Values estimated by a neural network for known or invented materials:

According to ML-r2SCAN, Sr4Mg3CuSi6B2Rh12 (space group P1, no. 1) has a C33 of 185 GPa.
According to ML-r2SCAN, AlGaY4C2 (space group P-6m2, no. 187) has a C33 of 139 GPa.
At the ML-r2SCAN level, GaTb2Zr (space group I4/mmm, no. 139) shows a C33 of 101 GPa.
According to ML-r2SCAN, Pt5Zr4Sc (space group P4/mmm, no. 123) has a C33 of 235 GPa.
According to ML-r2SCAN, Rh2BaSi9 (space group C2/c, no. 15) has a C33 of 220 GPa.
At the ML-r2SCAN level, Sn2CaBaSb4 (space group I4/mmm, no. 139) shows a C33 of 65 GPa.
According to ML-r2SCAN, GaFeCo5 (space group P4/mmm) has a C33 of 234 GPa.
According to ML-r2SCAN, SrBaF4 (space group C2/m, no. 12) has a C33 of 95 GPa.
According to ML-r2SCAN, La4Ge2As (space group I4cm, no. 108) has a C33 of 97 GPa.
According to ML-r2SCAN, Cr2Ge (space group I4_1/amd, no. 141) has a C33 of 154 GPa.
According to ML-r2SCAN, Ga5InPd2 (space group Immm, no. 71) has a C33 of 123 GPa.
According to ML-r²SCAN+rVV10, Pd3WSe4S4 (space group P-6m2, no. 187) has a C33 of 31 GPa.
According to ML-r2SCAN, Sc3Hf2Zn (space group P4/mmm) has a C33 of 105 GPa.
According to ML-r2SCAN, TiNa2O3 (space group C2/c, no. 15) has a C33 of 168 GPa.
According to ML-r2SCAN, MoRu6Ni5 (space group Immm) has a C33 of 422 GPa.
According to ML-r²SCAN+rVV10, Cu4Ge3Te (space group Cmmm, no. 65) has a C33 of 128 GPa.